Rough figures, taken from calculations and perturbed at random.

We report the approximate DFT (r2SCAN) E_f^vac for Va(Cu)-mediated Ti(Cu) diffusion in Cu as 1.2 eV.
Density functional theory with approximate r2SCAN+rVV10 with HSE06 band edges puts the CBO (SnS relative to MoTe₂) for 1L-SnS/1L-MoTe₂ at about 0.4 eV.
We report the approximate r2SCAN+rVV10 interface separation energy for monoclinic BaBiO₃(001) with a monoclinic Pt₆Si₅(001) overlayer (remark: this method failed a lab check: work of separation) as 2.42 J/m^2.
What does approximate DFT (r2SCAN) give for the energy of an interstitial at the interface relative to the main interface site of Li as an interstitial at the interface of Si0.75Ge0.25 on Si(001) (1.69×10¹⁴ per cm²) (remark: the alloy is an ordered stand-in)? 0.06 eV.
We report the approximate hybrid DFT (HSE06) association energy (neutral pair from neutral constituents, positive means attraction) for P(Si)–Ge(Si) in 4H-SiC as 0.16 eV.
Estimated change in n-type Schottky barrier height for In substituting for Ge in plane 1 at the interface of amorphous Ti₀.₆₂(Si,Ge)0.38 on Si₀.₅Ge₀.₅ (site 3, with 3 Ti, 1 Ge and 2 Si neighbors, sample 3) (approximate HSE06+SOC): 0.0 eV.
The approximate hybrid DFT (HSE06) functional places the energy at the In site in the second atomic layer of In₀.₅Al₀.₅As relative to the main interface site for Sn substituting for Al or In at the In₀.₅Al₀.₅As/InP(001) interface (1.43×10¹⁴/cm²) at about -0.01 eV.
